Machine-learning estimates, not calculations

Q: What does ML-r2SCAN meta-GGA give for diffusion of the Y(C)-V(C) complex in 3C-SiC [F4̄3m, No. 216] (triply positive)?
A: The migration barrier is 5.36 eV.

Task: estimate the estimated HSE06 hybrid DFT result for a complex of a tantalum-on-hafnium substitution and a phosphorus-on-hafnium substitution in ferroelectric orthorhombic HfO₂.
Answer: binding energy (P(Hf)³⁻ + Ta(Hf)⁰ → (P(Hf)-Ta(Hf))³⁻, positive = bound) 0.54 eV